formula	symmetry	method	birefringence at long wavelengths
Ba2 Ir1 Mg1 O6	P2₁/c, monoclinic	ML-r2SCAN shifted to the HSE06 gap	0.05
F1 Na1 O4 P1 Ta1	Pna2₁, orthorhombic	ML-r2SCAN+U shifted to the HSE06 gap	0.08
K2 Lu5 S8 Te3 Tl1	P2₁, monoclinic	ML-r2SCAN+rVV10 shifted to the HSE06 gap	0.4
F11 Pd2 Ti2	P3₂21, trigonal	ML-r2SCAN+U shifted to the HSE06 gap	0.07
H4 Na6 O1	Cmcm, orthorhombic	ML-r2SCAN shifted to the HSE06 gap	0.013
Ga3 Ni1 O10 P2	Pm, monoclinic	ML-r2SCAN+U shifted to the HSE06 gap	0.08
K2Ga2Sb2Se	C2/m	ML-r2SCAN+rVV10 shifted to the HSE06 gap	0.6
Ag2 Ge1 Se4 Zn1	I4̄, tetragonal	ML-r2SCAN shifted to the HSE06 gap	0.03
N1 O9 Tc3	Imma, orthorhombic	ML-r2SCAN shifted to the HSE06 gap	0.13
As1 Fr3 Sb1 Sc1 Se6	P2₁2₁2₁, orthorhombic	ML-r2SCAN+rVV10 shifted to the HSE06 gap	0.18
C₄H₉Br₂PO₂Cu₂	P1̄, triclinic	ML-r2SCAN shifted to the HSE06 gap + SOC	0.06
Cl4 Cu9 I2 O18 Te6	Pna2₁, orthorhombic	ML-r2SCAN+rVV10 shifted to the HSE06 gap	0.15
In2 O8 Sb1 W1	Cmmm, orthorhombic	ML-r2SCAN+U shifted to the HSE06 gap	0.25
Dy2Nb8Cu2O25	C2	ML-r2SCAN shifted to the HSE06 gap	0.08
Cl7 O4 Y5	C2, monoclinic	ML-r2SCAN shifted to the HSE06 gap	0.03
Sr3Ni3PtO8	R-3m	ML-r2SCAN+U shifted to the HSE06 gap	0.09
Bi1 Nb1 O8 Se2	P2₁, monoclinic	ML-r2SCAN shifted to the HSE06 gap	0.09
NiMnCl6	R-3	ML-r2SCAN+U shifted to the HSE06 gap	0.05
C₁₀H₁₀BrClN₂OMo	P1̄, triclinic	ML-r2SCAN+rVV10 shifted to the HSE06 gap	0.3
Ag8 Nb6 O5 Ru2 S15	P4̄2m, tetragonal	ML-r2SCAN+rVV10 shifted to the HSE06 gap	0.23
F8 Li2 Sn1 Sr1	I4̄, tetragonal	ML-r2SCAN shifted to the HSE06 gap	0.007
TlPdRhF6	P-31c	ML-r2SCAN shifted to the HSE06 gap	0.04
Tl3Mo2Br9	P63/mmc	ML-r2SCAN+rVV10 shifted to the HSE06 gap	0.04
Ag1 Al1 Mg2 Te4	I4̄, tetragonal	ML-r2SCAN+rVV10 shifted to the HSE06 gap	0.013
Mg3GeF8	Cmcm	ML-r2SCAN+rVV10 shifted to the HSE06 gap	0.03
CsRb2Hg3P2	R-3m	ML-r2SCAN+rVV10 shifted to the HSE06 gap	0.6
At1 In1 O3	R3m, rhombohedral	ML-r2SCAN shifted to the HSE06 gap	0.20
C₁₇H₁₆O₃S	P1̄, triclinic	ML-r2SCAN+rVV10 shifted to the HSE06 gap	0.3
Ba5 Hf1 S12 Sb6 Te4	Pm, monoclinic	ML-r2SCAN shifted to the HSE06 gap	0.5
F6 In1 Zn1	P1̄, triclinic	ML-r2SCAN+U shifted to the HSE06 gap	0.6
H10 Mg1 Rb2 Si2 Zn2	P1̄, triclinic	ML-r2SCAN shifted to the HSE06 gap	0.13
Cl6 Cs5 In1	C2/m, monoclinic	ML-r2SCAN+rVV10 shifted to the HSE06 gap	0.0013